A machine-learned model estimated all of the following values to approximate the stated functional; they are not calculations or measurements. Some random noise has been added.

The estimated r2SCAN meta-GGA data give the interfacial work of separation for an interface holding 2.4 atoms of N per square nanometre between W(110) and ScB<sub>2</sub>(10-11) (aluminium diboride type) (remark: not checked against measurements) as about 3.53 J/m².
At the estimated r2SCAN meta-GGA level, the interface segregation energy (referenced to the dopant inside the semiconductor, negative if the best interface site attracts it) for an extra B atom between lattice sites at the buried interface of Ta<sub>5</sub>Si<sub>3</sub>-covered Si(111) (remark: an idealized interface) is -2.8 eV.
Using estimated r2SCAN meta-GGA, we find that the work of separation (relaxed, with the impurity staying on whichever surface gives the lower energy) for the interface between Ag(111) and HfO<sub>2</sub>(001) (baddeleyite structure) containing 5.1 F atoms per square nanometre (remark: not checked against measurements) is 1.51 J/m².
Our estimated HSE06 hybrid DFT estimate of the Eb for neutral defects (> 0 is attractive) for the Mo_i-Pd_Ge complex in diamond-cubic Ge is 1.51 eV.
The estimated r2SCAN meta-GGA result for the dopant segregation energy (best interface site relative to the semiconductor interior, negative if the interface is preferred) of interstitial Ta at the interface of ZrSi on Ge(110) (remark: an idealized interface) is about -3.6 eV.
For the binding energy (positive if they attract) (between neutral defects) of the sodium-chlorine pair (Na_i–Cl_O) in B1 MgO, estimated HSE06 hybrid DFT yields about -0.2 eV.
The relaxed work of adhesion for the Al(111)/HfSi<sub>2</sub>(101) (C49 type) interface after the addition of 1.0e15 F atoms per square centimetre (remark: not checked against measurements), according to estimated r2SCAN meta-GGA, is 0.9 J/m².
In the case of the Zr–Ta complex (Zr_i–Ta_i) in gallium antimonide (GaSb), the binding energy of the complex for neutral defects (isolated defects minus complex) from estimated HSE06 hybrid DFT is 0.54 eV.
Applied to substitutional N located at the Si(001)/Ba (bcc) boundary (remark: an idealized interface), estimated r2SCAN meta-GGA gives the interfacial segregation energy as -1.4 eV.
What does estimated r2SCAN meta-GGA give for the best-site segregation energy (interface minus semiconductor interior) of substitutional S on the Si site at the interface of Rh<sub>2</sub>Sn on Si(111) (remark: an idealized interface)? -1.79 eV.
Applied to the Be-on-Si substitution in the interfacial region of Sc<sub>3</sub>Si<sub>5</sub> (AlB2 type with ordered vacancies)/SiGe(001) (remark: an idealized interface), estimated r2SCAN meta-GGA gives the bulk-to-interface segregation energy as -1.93 eV.
Note on the Zn_Si substitutional defect at the buried interface of LaGe-covered Si(110) (remark: an idealized interface): interface segregation energy (lowest-energy interface site minus semiconductor bulk site) with estimated r2SCAN meta-GGA is -1.71 eV.
For the indium-silicon pair (InAl–SiAl) in corundum (Al2O3), the pairing energy (energy released on pairing) for neutral defects expected from estimated HSE06 hybrid DFT is 1.2 eV.
In this work, the E_bind for neutral defects (> 0 is attractive) for a Zn–Pt defect pair (Zn_{i}–Pt_{i}) in cubic boron arsenide at the estimated HSE06 hybrid DFT level is about 1.6 eV.
Within the estimated r2SCAN meta-GGA approximation, the interface segregation energy (referenced to the dopant inside the semiconductor, negative if the best interface site attracts it) for Be on a host lattice site located at the SiGe(001)/Be (hcp) boundary (remark: an idealized interface) takes the value -1.06 eV.
